Output of a DFT surrogate for real and hypothetical materials

ML-r²SCAN with HSE06's shift gives amorphous As48Si7Se36S9 (remark: a learned potential made the glass; this method failed a lab check) a predicted optical band gap Eg from the Tauc plot of 1.49 eV.

ML-r²SCAN+U+rVV10 gives a V2O6As(1 0 2) slab in P212121, No. 19 an ionisation energy of 5.96 eV.

ML-r²SCAN on a learned potential's paths predicts that aluminum diffusing interstitially in AlMnGe in P4/nmm, No. 129 (path: the easiest) has a migration barrier of 0.78 eV.

ML-r2SCAN meta-GGA predicts that Y3ReO8 in P21/c has an average linear thermal expansion coefficient at room temperature of 8.1 10⁻⁶/K.

ML-HSE06 + SOC gives the interface of AlAs0.4375P0.0625Sb0.5 with In0.75Ga0.25P, strained to GaAs (001) (remark: this method failed a lab check) a conduction band offset (In0.75Ga0.25P relative to AlAs0.4375P0.0625Sb0.5) of -0.12 eV.

ML-r2SCAN meta-GGA predicts that TiGe2/InAlP2(110) has an interface energy per unit area of 0.91 J m-2.

ML-r²SCAN+rVV10 predicts that Hf3MgMn2Te4Pd5 in P4/mmm, No. 123 has a bulk elastic modulus of 74 GPa.

ML-r²SCAN+rVV10 gives AlMgLiP2 in Pna21, No. 33 a bulk elastic modulus of 63 GPa.

ML-r2SCAN meta-GGA gives MoFe7TaMg2Hf2 in R-3m, No. 166 a formation energy of 0.01 eV/atom.

ML-HSE06, on the structure from r²SCAN+rVV10 predicts that Sr2MgAs2O8 in R-3m, No. 166 has an electronic part of the relative permittivity (εel) of 3.03.

ML-r²SCAN on a learned potential's paths gives Ba migration by the interstitial mechanism in Ba3Sc2O5Se in P4/mmm (charge: 2, path: the easiest) a migration barrier of 0.20 eV.

ML-r²SCAN+rVV10 gives a VSc6Te2(21-31) slab in P-62m, No. 189 a surface energy per unit area of 1.18 J m-2.